ML estimates for real and hypothetical materials:

With ML-DFT (r2SCAN), we obtain for Ti5Cu8S3O8 in P63/mcm a dielectric loss factor ε″ at 633 nm wavelength of 10.

With ML-DFT (r2SCAN), we obtain for Li3Mg5GeSb3 in R3m, no. 160 an effective mass of the electron polaron of 0.32 m_e.

With ML-r2SCAN with HSE06 band edges, we obtain for the TiCu2Al/Si(110) interface, with interfacial Er (remark: this method failed a lab check; 4f levels left out) a Schottky barrier Φ_p of 0.8 eV.

Calculations on Cu4AgZn5 in P4/mmm, no. 123 with ML-DFT (r2SCAN) (remark: probably metallic, and in good metals electrons carry most of the heat) yield a minimum lattice contribution to the thermal conductivity of 0.9 W m-1 K-1.

With ML-r2SCAN+rVV10, we obtain for Mg3Zn5Se8 in P-4 a ρ of 4.5 g/cm^3.

With ML-DFT (r2SCAN), we obtain for Y2SeO6 in P2_12_12_1, no. 19 (at 300 K) a median group velocity of heat-carrying phonons of 3.3 km/s.

With ML-r2SCAN+rVV10, we obtain for orthorhombic Sc2Se3(001) on top of cubic TaN(100) a smallest cross-interface atomic separation of 2.3 Å.

With ML-r2SCAN+rVV10, we obtain for ordered Ba1.5Ca2.5MgTe5 in P4/mmm, no. 123 an upper limit of the phonon spectrum of 253 cm⁻¹.

Calculations on Sn2GeO6 in P4222 with ML-r2SCAN+rVV10 shifted to the HSE06 gap yield a real part of the complex refractive index at 589 nm of 2.0.

Calculations on trigonal SrMg2As2(0001) on top of hexagonal K3As(0001) with ML-r2SCAN+rVV10 yield an interface dipole potential step ΔV of 1.5 eV.

With ML-r2SCAN+rVV10 with HSE06 band edges, we obtain for a film of cubic GeTe(100) on tetragonal Sr2TiO4(001) a barrier height for electrons going from Sr2TiO4 to GeTe of -0.2 eV.

Calculations on Na4CrRh3S8 in R-3m, no. 166 with ML-DFT (r2SCAN) yield an E(next same-spin CB) − E(lowest CB) of 0.1 eV.